At the ML-r2SCAN+rVV10 with HSE06 band edges level, the tetragonal Zr₃Ge(110)/orthorhombic Sr₂SnS₄(010) interface (remark: this method failed a lab check) shows an electron barrier of 0.79 eV.
At the ML-r2SCAN+rVV10 with HSE06 band edges level, the tetragonal WSi₂(110)/rhombohedral BaSnF₆(011̄2) interface (remark: this method failed a lab check) shows an electron barrier of 1.07 eV.
At the ML-r2SCAN+rVV10 with HSE06 band edges level, the body-centered cubic W(111)/cubic RbBr(100) interface (remark: this method failed a lab check) shows an electron barrier of 1.20 eV.
At the ML-r2SCAN+rVV10 with HSE06 band edges level, the cubic Fe(110)/cubic CsPbF₃(100) interface (remark: this method failed a lab check) shows an electron barrier of 1.67 eV.
At the ML-r2SCAN+rVV10 with HSE06 band edges level, the rhombohedral Ti₈C₅(0001)/monoclinic Gd₃BiO₃(201̄) interface (remark: this method failed a lab check; 4f levels left out) shows an electron barrier of 0.81 eV.
According to ML-r2SCAN+rVV10 with HSE06 band edges, the cubic HfRu(110)/monoclinic La₂Si₂O₇(011) interface (remark: this method failed a lab check) has an electron barrier of 2.72 eV.
At the ML-r2SCAN+rVV10 with HSE06 band edges level, the hexagonal Mg(101̄0)/B3 AlSb(100) interface (remark: this method failed a lab check) shows an electron barrier of 0.96 eV.
At the ML-r2SCAN+rVV10 with HSE06 band edges level, Cmcm CaTi2O4(001) on P42/n Ag4SiO4(111) (remark: this method failed a lab check) shows an electron barrier of 0.44 eV.
At the ML-r2SCAN+rVV10 with HSE06 band edges level, the body-centered cubic Ta(110)/hexagonal SrAgP(0001) interface (remark: this method failed a lab check) shows an electron barrier of 0.90 eV.
According to ML-r2SCAN+rVV10 with HSE06 band edges, the tetragonal Ta₅Si₃(211)/trigonal SrMg₂Bi₂(0001) interface, fit 3 (remark: this method failed a lab check) has an electron barrier of 0.44 eV.
According to ML-r2SCAN+rVV10 with HSE06 band edges, Fm-3m TaN(100) on P4mm PbTiO3(100) (remark: this method failed a lab check) has an electron barrier of 0.18 eV.
According to ML-r2SCAN+rVV10 with HSE06 band edges, the rhombohedral Zr₃O(0001)/trigonal MgI₂(0001) interface, fit 2 (remark: this method failed a lab check) has an electron barrier of 0.61 eV.
According to ML-r2SCAN+rVV10 with HSE06 band edges, Pm-3m YMg(110) on P-1 HfZrO4(001) [baddeleyite (001)] (remark: this method failed a lab check) has an electron barrier of 0.80 eV.
At the ML-r2SCAN+rVV10 with HSE06 band edges level, C2/m Sr2Ru3O10(10-1) on Fm-3m PbTe(110), fit 2 (remark: this method failed a lab check) shows an electron barrier of 0.46 eV.
According to ML-r2SCAN+rVV10 with HSE06 band edges, the hexagonal YSi₂(101̄0)/matlockite-type BaHCl(001) interface (remark: this method failed a lab check) has an electron barrier of 2.21 eV.
According to ML-r2SCAN+rVV10 with HSE06 band edges, P6/mmm VB2(10-12) on Pnma CaTiO3(010) (remark: this method failed a lab check) has an electron barrier of 0.51 eV.
At the ML-r2SCAN+rVV10 with HSE06 band edges level, the rock-salt NbN(100)/cubic KZnF₃(100) interface (remark: this method failed a lab check) shows an electron barrier of 1.02 eV.
According to ML-r2SCAN+rVV10 with HSE06 band edges, the cubic CoSi₂(111)/stannite-type Cu₂CdSnTe₄(001) interface (remark: this method failed a lab check) has an electron barrier of 0.18 eV.
According to ML-r2SCAN+rVV10 with HSE06 band edges, the CsCl-type HoRh(100)/orthorhombic Sr₂PdO₃(101) interface (remark: this method failed a lab check; 4f levels left out) has an electron barrier of 0.39 eV.
According to ML-r2SCAN+rVV10 with HSE06 band edges, the rock-salt NbN(100)/orthorhombic Zn₂SnO₄(010) [spinel (110)] interface (remark: this method failed a lab check) has an electron barrier of 0.01 eV.
At the ML-r2SCAN+rVV10 with HSE06 band edges level, the 3C-Ag(111)/hexagonal In₂Se₃(101̄0) interface (remark: this method failed a lab check) shows an electron barrier of 0.53 eV.
According to ML-r2SCAN+rVV10 with HSE06 band edges, Fm-3m Rh(110) on Cc Cu2SiSe3(010) (remark: this method failed a lab check) has an electron barrier of 0.70 eV.
According to ML-r2SCAN+rVV10 with HSE06 band edges, P-3m1 HfTe2(0001) on P-1 HfZrO4(101) [baddeleyite (-101)] (remark: this method failed a lab check) has an electron barrier of 2.96 eV.
At the ML-r2SCAN+rVV10 with HSE06 band edges level, P63/mmc AuSn(10-11) on P41212 SiO2(101) (remark: this method failed a lab check) shows an electron barrier of 3.39 eV.
According to ML-r2SCAN+rVV10 with HSE06 band edges, the orthorhombic FeB(110)/cubic Rb₂PbCl₆(110) interface (remark: this method failed a lab check) has an electron barrier of -0.11 eV.
At the ML-r2SCAN+rVV10 with HSE06 band edges level, the tetragonal TiAl(110)/cubic CdSe(110) interface (remark: this method failed a lab check) shows an electron barrier of -0.34 eV.
According to ML-r2SCAN+rVV10 with HSE06 band edges, P63/m Nb3Te4(11-20) on P63mc GaN(10-10) (remark: this method failed a lab check) has an electron barrier of 1.14 eV.
At the ML-r2SCAN+rVV10 with HSE06 band edges level, the cubic ZrRu(110)/orthorhombic CsO(011) interface (remark: this method failed a lab check) shows an electron barrier of 2.37 eV.
According to ML-r2SCAN+rVV10 with HSE06 band edges, Pm-3m FeCo(110) on Pnma SrV2O6(001) (remark: this method failed a lab check) has an electron barrier of 0.68 eV.
At the ML-r2SCAN+rVV10 with HSE06 band edges level, the β-DyH₂(111)/hexagonal AlN(0001)B interface, fit 2 (remark: this method failed a lab check; 4f levels left out) shows an electron barrier of 1.80 eV.
According to ML-r2SCAN+rVV10 with HSE06 band edges, Fm-3m Cu(100) on Fm-3m Cs2ZrCl6(110) (remark: this method failed a lab check) has an electron barrier of 0.71 eV.
At the ML-r2SCAN+rVV10 with HSE06 band edges level, Im-3m Na(110) on Cmc21 Si2N2O(010), fit 2 (remark: this method failed a lab check) shows an electron barrier of 3.28 eV.